Calculated results with some random noise added

silicon, interstitial N next to interstitial O by approximate HSE06 → complex binding energy with E_F at mid-gap 2.04 eV
zinc-blende GaAs, Si substituting for As and the Cu-on-Ga substitution side by side by approximate HSE06 (remark: Cu_Ga–Si_As can rearrange into a lower defect) → binding energy evaluated at mid-gap -0.3 eV
wurtzite AlN in P63mc, complex of Mg on the Al sublattice and the Ge-on-Al substitution at nearest-neighbour separation by approximate HSE06 → binding energy for Ge_Al(+1) + Mg_Al(-1) → Ge_Al–Mg_Al(0) 0.53 eV
anatase TiO2, nearest-neighbor pair of N at an O site and substitutional F on the O sublattice by approximate HSE06 (remark: F_O–N_O(+8) may not be converged; the host may rearrange around N_O(+7); N_O(+7) may not be converged) → binding energy associated with F_O(+1) + N_O(+7) → F_O–N_O(+8) -1.37 eV
bulk 2H-WSe2, Re_W-H_i pair by approximate HSE06 (remark: the donor level of Re_W is probably too deep) → neutral binding energy 0.93 eV
zinc-blende BN, Si on B's site next to a vacancy of N by approximate HSE06 (remark: v_N can rearrange into a lower defect) → equilibrium binding energy at the valence band's top -0.56 eV
Hf0.5Zr0.5O2 in hafnia's polar orthorhombic form, with Hf and Zr in alternate (001) planes, La_Hf-V_O complex by approximate HSE06 → binding energy (positive if they attract) (La_Hf(-1) + v_O(0) → La_Hf–v_O(-1)) 0.69 eV
bixbyite In2O3, H interstitial immediately neighbouring one Zn atom in place of a host In atom by approximate HSE06 → binding energy with the Fermi level at the conduction band's bottom 0.94 eV
diamond, Be at a C site next to Ge substituting for C by approximate HSE06 → binding energy (attraction positive) for Be_C(-2) + Ge_C(0) → Be_C–Ge_C(-2) -1.16 eV
cubic InP in F-43m, complex of one Si atom in place of a host In atom and Be substituting for In at nearest-neighbour separation by approximate HSE06 → neutral-state association energy 1.21 eV
cassiterite (SnO2), F on O's site next to N on O's site by approximate HSE06 → charge-conserving binding energy for F_O(+1) + N_O(0) → F_O–N_O(+1) 0.45 eV
wurtzite GaN, Mg_Ga substitutional defect and Sc substituting for Ga side by side by approximate HSE06 → complex binding energy for total charge -1 -0.36 eV
zircon-type HfSiO4, complex of Si on the Hf sublattice and one Ti atom in place of a host Hf atom at nearest-neighbour separation by approximate HSE06 (remark: the host may rearrange around Si_Hf–Ti_Hf(+2); the host may rearrange around Si_Hf(+2)) → pair binding energy at total charge +2 0.17 eV
In0.5Ga0.5As, with In and Ga in alternate (001) planes (the real alloy is mostly random), H at an interstitial site next to Si at a site normally held by Ga by approximate HSE06 → reaction energy gain for Si_Ga(+1) + H_i(+1) + 2 e⁻ → Si_Ga–H_i(0) 0.48 eV
alpha-Al2O3 in R-3c, single Cl atom replacing O directly beside the Y_Al substitutional defect by approximate HSE06 → defect-pair binding energy for Cl_O(+1) + Y_Al(0) → Cl_O–Y_Al(+1) 0.66 eV
InGaZnO4 in P2/m, nearest-neighbor pair of the O vacancy and a Sn_Ga substitution, an ordered alloy by approximate HSE06 → complex binding energy for total charge +1 0.83 eV
monoclinic ZrO2, chlorine on the oxygen site next to silicon in place of one zirconium atom by approximate HSE06 → fixed-charge binding energy (q = +1) 1.75 eV
rock-salt MgO, single Mg vacancy adjacent to one Na atom in place of a host Mg atom by approximate HSE06 → reaction energy gain for Na_Mg(-1) + v_Mg(-2) → Na_Mg–v_Mg(-3) -0.54 eV
β-Ga2O3 in C2/m, Ca on Ga's site next to Cl on O's site by approximate HSE06 → equilibrium binding energy at the conduction band's bottom 0.87 eV
m-HfO2, complex of barium in place of one hafnium atom and a vacant oxygen site by approximate HSE06 (remark: the host may rearrange around Ba_Hf–v_O(+2); a lower state of Ba_Hf–v_O(+2) may be missing; the host may rearrange around Ba_Hf(0)) → reaction energy gain for Ba_Hf(0) + v_O(+2) → Ba_Hf–v_O(+2) 1.66 eV
4H-SiC in P63mc, B-on-C substitution in the first coordination shell of one Sc atom in place of a host Si atom by approximate HSE06 (remark: B_C–Sc_Si can rearrange into a lower defect) → binding energy (positive if they attract) (Fermi level at the conduction band's bottom) -1.44 eV